Surrogate-model predictions for known or invented materials (not calculations).

1. ZnSiN2 (Pna21), As on Si's site: ML-DD-RSH-CAM (remark: further charges may be stable) (0/+) charge transition level above the VBM 4.70 eV